Compound  Space group  Case  Functional  Remark  Result
LiAlSe2  I4/mcm, tetragonal  -  ML-r²SCAN  -  electronic part of the relative permittivity (εel) 5.0
palladium(001) on top of Ga-terminated Ti2GaC(0001) (211 MAX type)  -  -  ML-r²SCAN+rVV10  this method failed a lab check  ideal work of separation 4.4 J/m²
Ba2Bi2O5  P21/m, monoclinic  at 300 K  ML-r²SCAN  -  kL (no isotope scattering) 1.7 W/(m·K)
silicon(100)/HfIr3 interface, with Ag segregated at the interface  -  -  ML-r²SCAN with HSE06 band edges  this method failed a lab check  ΦBn 0.5 eV
MnSrZn2S4  I-42m, tetragonal  (110)-oriented surface  ML-r²SCAN  -  γ_surf 0.5 J/m²
Y6Pd2Zr  Immm, orthorhombic  neutral zirconium vacancy, Zr-rich  ML-GGA-PBEsol  -  formation enthalpy 1.5 eV
trigonal Ti3O(0001) on a titanium disilicide (021) [Cmcm] substrate  -  -  ML-r²SCAN+rVV10  this method failed a lab check  ideal work of separation 4.2 J/m²
MoSi2-type OsAl2(001) on a cubic gallium arsenide (110) substrate  -  -  ML-r²SCAN+rVV10  this method failed a lab check  ideal work of separation 1.6 J/m²
a-Al2O3/Re3Zr interface, interfacial oxygen 4.5 nm⁻²  -  -  ML-r²SCAN  a learned potential made the glass  work of adhesion Wad for rigid separation 2.8 J/m²
a-Se60Ge28Si6As6  -  -  ML-r²SCAN+rVV10  a learned potential made the glass  Young's modulus of elasticity 19 GPa
ScNiGe  Pnma  (101) surface  ML-r²SCAN  -  γ_surf 1.4 J/m²
P63/mmc Ti(0001) on I4/mmm Ba2ZrO4(001)  -  -  ML-r²SCAN+rVV10 with HSE06 band edges  this method failed a lab check  ΦBn 0.2 eV